Machine-learning estimates, not calculations

{"formula": "alpha-quartz SiO2", "sg": "P3_221, trigonal", "case": "Na interstitial defect adjacent to Sc replacing Si (Na_i–Sc_Si)", "xc": "ML-HSE06", "binding energy (positive if they attract) (Sc_Si(0) + Na_i(+1) → Sc_Si–Na_i(+1)) [eV]": 0.59}